Ba3SrIn in C2/m / ML-r²SCAN / intraband plasma frequency 1.32 eV
MoOsIr2 in Cmcm / ML-r²SCAN / intraband plasma frequency 5.31 eV